Output of a DFT surrogate for real and hypothetical materials:

amorphous SiO2 with a crystalline Hf3WN4 overlayer by ML-r²SCAN (remark: a learned potential made the glass; this method failed a lab check) -> effective work function 4.7 eV
NbTcTe (F-43m), Mo incorporated on the Nb sublattice (Mo(Nb)) by ML-r2SCAN+rVV10 with HSE06 band edges (remark: further charges may be stable) -> transition level above valence band (0/-1) 0.8 eV
Y3AlO6 (Cmc21), P incorporated on the O sublattice (P(O)), under the most favorable growth conditions for the defect by ML-r2SCAN with HSE06 band edges (remark: further charges may be stable) -> formation energy with Fermi level in mid gap 3.3 eV
Th3ZrSb3PO16F4 (Cm) by ML-r²SCAN -> formation energy -2.9 eV per atom
graphite–1L BiOBr interface by ML-r2SCAN+rVV10 -> unrelaxed work of separation 0.3 J/m²
film of Rh (001) on Na2O (111) by ML-r2SCAN+rVV10 (remark: this method failed a lab check) -> work of separation 0.7 J/m²
Ni16Si7PoO32 (P-43m), Po–Si exchange defect, charge: 0 by ML-r²SCAN -> energy to exchange two nearby atoms 4.7 eV
(101)-oriented Sc2Al3BiC2O5 surface (P-1) by ML-r2SCAN+U -> surface energy 1.2 J/m²
Na2Cu4S3 (C2/m), N incorporated on the S sublattice (N(S)) by ML-HSE (remark: further charges may be stable) -> transition level above valence band (0/-1) 0.1 eV
Si4S (P-4m2) by ML-DD-r2SCANH with spin-orbit coupling -> predicted band gap 0.9 eV
TiRh3Ga2 (P-3m1) by ML-r²SCAN -> plasma frequency 3.0 eV
BaSrF4 (R-3m) by ML-r2SCAN+rVV10 -> formation energy -3.9 eV per atom
In0.125Al0.375Ga0.5N/AlxGa1−xN (x = 0.875) interface on GaN(0001) by ML-HSE06 + spin-orbit coupling (remark: this method failed a lab check) -> electron barrier from the first layer into the second 1.1 eV
Cu (111) (Fm-3m)/ZrRu (111) (Pm-3m) by ML-r2SCAN+rVV10 (remark: this method failed a lab check) -> work of separation 3.5 J/m²
a-SiO2/a-HfO2 (B oxide layer) by ML-r²SCAN (remark: a learned potential made the glass; this method failed a lab check; the HfO2 is largely crystalline) -> threshold shift -0.14 V
non-crystalline Ta0.55Al0.25Ge0.2O2.15 by ML-r2SCAN with HSE06's shift (remark: a learned potential made the glass; this method failed a lab check) -> predicted Tauc gap 4.9 eV
amorphous HfO2 with a crystalline Hf3Be overlayer by ML-r²SCAN (remark: a learned potential made the glass; this method failed a lab check) -> effective work function 3.5 eV
NbCo3P2O12 (Pnna) by ML-r²SCAN -> shear modulus 58 GPa
MgSnAsP (Cc), temperature: 300 by ML-r²SCAN -> mean lattice thermal conductivity with one isotope of each element at 300 K by the Boltzmann equation in r2SCAN 14 W/(m K)
AlGe2Si2As (P2) by ML-r²SCAN (remark: without LO-TO splitting) -> highest zone-center phonon frequency 446 cm⁻¹
non-crystalline SiAlScOxNy (Si:Al:Sc = 64:31:5, O:N = 63:37) by an ML model of a learned potential -> density 2.8 g/cm³
film of Au (001) on Zr-terminated CaZrO3 (010) by ML-r2SCAN+rVV10 with HSE06 band edges -> electron barrier 2.8 eV
Sc2NbB5 (Pmma) by ML-r²SCAN -> plasma frequency 3.6 eV
InAlAsSe (P3m1) by ML-r2SCAN+rVV10 -> formation energy -0.6 eV per atom
Ti5CoB11Pt2 (P4mm) by ML-r²SCAN -> predicted band gap 0.0 eV
CaO (100) (Fm-3m) covered by Pd (110) (Fm-3m) by ML-r2SCAN+rVV10 with HSE06 band edges (remark: this method failed a lab check) -> electron barrier 2.8 eV
amorphous As25Te75 by ML-r2SCAN+rVV10 (remark: a learned potential made the glass) -> Young's modulus 19 GPa
non-crystalline Ge0.52Ti0.48O2 by ML-r²SCAN (remark: a learned potential made the glass) -> static dielectric constant 12
Pt (100)–1L GeS interface by ML-r2SCAN+rVV10 with HSE06 band edges (remark: this method failed a lab check) -> electron barrier 1.0 eV
LiHf2ZrRu2Ir3Al2Si (P3m1) by ML-r²SCAN -> bulk modulus 203 GPa
R3m RbIO3(11-20) on Fd-3m Si(100), fit 4 by ML-r2SCAN+rVV10 with HSE06 band edges -> valence offset (film less substrate) -2.0 eV
SrGeSb8O12F6 (P2/m) by ML-HSE -> electronic permittivity 3.4